Estimates for ideal, clean interfaces

film of ScPd3(100) on Ti2C(100)
functional: surrogate r2SCAN+rVV10
separation work: 3.33 J/m^2